Rough figures, taken from calculations and perturbed at random

Q: What does approximate HSE06 give for the Y_Hf-Zr_Hf complex in HfO2 (Pca21)?
A: The charge-neutral pair binding energy is -0.66 eV.

Task: estimate the approximate HSE06 result for N at a Si site next to a S atom occupying a Si site in silicon.
Answer: complex binding energy, N_Si(0) + S_Si(0) → N_Si–S_Si(0) 3.19 eV

Task: estimate the approximate HSE06 result for the Si_Ga substitutional defect directly beside the C-on-N substitution in wurtzite GaN.
Answer: binding energy of the neutral pair 3.92 eV

Q: What does approximate HSE06 give for the nearest-neighbour pair of N occupying one O site and the La_Zr substitutional defect in HfZrO4 (Pc) (an ordered alloy) (remark: La_Zr–N_O(+4) has rearranged away from the named sites; La_Zr–N_O(+4) may not be converged; the host may rearrange around N_O(+5); N_O(+5) may not be converged)?
A: The charge-conserving binding energy for La_Zr(-1) + N_O(+5) → La_Zr–N_O(+4) is 1.05 eV.

Task: estimate the approximate HSE06 result for B at a Si site next to substitutional F on the O sublattice in hafnon (HfSiO4).
Answer: binding energy of the pair in charge state 0 1.72 eV

Q: What does approximate HSE06 give for a single Ge atom replacing C and Si substituting for C side by side in diamond?
A: The association energy for Ge_C(0) + Si_C(0) + h⁺ → Ge_C–Si_C(+1) is -2.35 eV.

Q: What does approximate HSE06 give for a complex of In replacing a Sn atom and N in place of one O atom in tetragonal SnO?
A: The charge-conserving binding energy for In_Sn(-1) + N_O(-1) + 2 h⁺ → In_Sn–N_O(0) is 0.09 eV.

Task: estimate the approximate HSE06 result for a nearest-neighbor pair of a Nb_Zr substitution and La replacing a Zr atom in monoclinic ZrO2.
Answer: binding energy (positive if they attract) (La_Zr(-1) + Nb_Zr(0) → La_Zr–Nb_Zr(-1)) 0.15 eV